# Properties predicted by machine learning for known or invented materials

Calculations on the Pt host with S solute at T = 700 K with ML-r2SCAN yield a free energy of segregation to grain boundaries of -1.18 eV. With ML-r2SCAN+rVV10, we obtain for AlUOBr4 (C2/m) a mean electron mass of 6.6 m_e. Calculations on In on 3C-SiC(001) with ML-r2SCAN with HSE06 band edges (remark: this method failed a lab check) yield an electron barrier of 0.50 eV. Calculations on Pd₃ZnB (Cmmm) with ML-r2SCAN yield an energy of formation of -0.32 eV/atom.